Learned estimates of DFT results for known or invented materials (not first-principles results).

[ML-r²SCAN+D3] amorphous Ge₁₄Sb₂₆Se₄₆S₁₄ (at.%) (remark: a learned potential made the glass): predicted electronic band gap ignoring tail states = 1.64 eV
[ML-DFT-r2SCAN] ScNb₃(PO₄)₆ [R3]: electron band mass = 7.5 mₑ